Surrogate-model predictions

compound  system  theory  remark  result
monoclinic Ga2O3  C_O substitution paired with an I atom occupying an O site  ML-HSE06  shallow levels aren't counted  transition level above valence band (+3/+1) 1.9 eV
anatase TiO2  complex of substitutional Ga on the O sublattice and substitutional Re on the Ti sublattice  estimated HSE06  shallow levels aren't counted  E(+2/+1) − E_VBM 2.92 eV